Estimated by a model fitted to DFT

ML-estimated r2SCAN+rVV10 run on Sn(101)/ZnTe(110) interface (remark: this method failed a lab check: work of separation) finished: work of separation (WoS) = 0.4 J m⁻²
ML-estimated r2SCAN+rVV10 run on R-3 La4Ti3O12(10-14) on Fm-3m LiBr(100) finished: work of separation (WoS) = 0.5 J m⁻²
ML-estimated r2SCAN+rVV10 run on Fm-3m PtSn2(111) on P41212 Ti5Si4(100) finished: work of separation (WoS) = 2.1 J m⁻²
ML-estimated r2SCAN+rVV10 run on RuAl2(001)/CdAs2(100) interface finished: work of separation (WoS) = 1.7 J m⁻²
ML-estimated r2SCAN+rVV10 run on Ti(0001)/SrNb4O6(001) interface finished: work of separation (WoS) = 2.6 J m⁻²
ML-estimated r2SCAN+rVV10 run on RuO2(110)/BP(100) interface (remark: this method failed a lab check: work of separation) finished: work of separation (WoS) = 3.4 J m⁻²
ML-estimated r2SCAN+rVV10 run on Ta2Si(101)/WP2(010) interface finished: work of separation (WoS) = 2.8 J m⁻²
ML-estimated r2SCAN+rVV10 run on K(100)/IrO2(100) interface finished: work of separation (WoS) = 2.6 J m⁻²